Output of a DFT surrogate for materials that may not exist (not simulated directly)

Calculations on amorphous W28Ga27Se45 with ML-r2SCAN with HSE06's shift (remark: a learned potential made the glass; this method failed a lab check) yield a predicted Tauc gap of 1.79 eV. Calculations on Ru5AlSn4 in P4/mmm with ML-r²SCAN yield a bulk modulus K of 199 GPa. Calculations on Nb9NiPdO16 in R-3m with ML-r2SCAN+U yield an orientation-averaged linear expansion coefficient α(300 K) of 5.6 ppm/°C. With ML-r²SCAN, we obtain for Hf2Zr2ZnGaGe6 in P4/mmm a predicted E_gap of 0.00 eV. With ML-r2SCAN+rVV10, we obtain for amorphous B51Si23Ca18Mo8 oxide (remark: a learned potential made the glass) a ΔE_form of -2.78 eV/atom. With ML-RPBE, we obtain for the (010) face of CaGeO3 in Pnma a RPBE adsorption energy of H of 0.08 eV. With ML-r²SCAN, we obtain for Na3LiLa3YSi2Au6 in Pnma a bulk modulus K of 56 GPa. Calculations on Pu2C3-type Th2C3 with ML-r²SCAN yield a formation energy from the elements of -0.34 eV/atom. With ML-r²SCAN, we obtain for the interchange of one Os atom and one Sb atom in Zr2OsPtSb2 in I-42d (charge: 0) a total energy change on exchanging the positions of two nearby atoms of 4.17 eV. Calculations on the interchange of one Rh atom and one Sc atom in ScRhO3 in P6_3/mmc (charge: 0) with ML-r²SCAN yield a total energy change on exchanging the positions of two nearby atoms of 1.82 eV. Calculations on Cs2Au3 in I4/mmm with ML-r²SCAN yield a shear modulus G of 10.4 GPa. With ML-r2SCAN+rVV10, we obtain for amorphous Ti46Ta36Pb11Mo7 oxide (remark: a learned potential made the glass) a ΔE_form of -2.98 eV/atom. Calculations on amorphous Hf73La27 oxynitride with 13% N with ML-r²SCAN (remark: a learned potential made the glass) yield a static relative permittivity of 22.1. Calculations on the β-In0.25Ga1.75O3/β-AlGaO3 heterojunction, coherently strained to (001)-oriented β-Al1.25Ga0.75O3 with an ML model of a dielectric-dependent hybrid + spin-orbit coupling (remark: this method failed a lab check) yield a conduction band discontinuity ΔEc (positive if higher in β-AlGaO3) of 1.27 eV. With ML-r²SCAN, we obtain for Th2UTlGaO10 in P-1 a predicted E_gap of 1.96 eV. With ML-r²SCAN, we obtain for the (10-12) surface of CrO3 in P31m an ionization energy of 8.58 eV. Calculations on O_As in Mg3Si5As6 in R3 with ML-r2SCAN+rVV10 with HSE06 band edges (remark: further charges may be stable) yield an ε(+/0) − Ev of 0.78 eV. Calculations on RhF2Br in C2/m with ML-r2SCAN+rVV10 yield an effective mass of holes of 3.00 m_0. Calculations on Ra2ZrO4 in Pbam with ML-HSE06 yield a predicted E_gap of 4.12 eV. With ML-r²SCAN, we obtain for In4GeS3 in I4/mmm (remark: without LO-TO splitting) a maximum zone-center phonon frequency (no LO-TO splitting) of 200 cm-1. Calculations on the (11-22) face of Y3Th2Sn3 in P6_3/mcm with ML-r²SCAN yield a workfunction of 3.39 eV. With ML-r²SCAN, we obtain for InPdGe in Pnma (remark: without LO-TO splitting) a maximum zone-center phonon frequency (no LO-TO splitting) of 200 cm-1. With ML-r2SCAN+rVV10, we obtain for Th6Se2S9O in P3m1 (temperature: 300 K) an isotopically pure κph of 2.24 W/(m·K). With ML-r²SCAN, we obtain for LiSrAsO4 in Pnma a low-frequency dielectric constant of 8.5.